Values estimated by a neural network for materials that may not exist (not simulated directly)

ML-r2SCAN+U predicts that Cu2BaO3 in P-1 (at 300 K) has an isotopically pure lattice thermal conductivity of 4 W/(m K).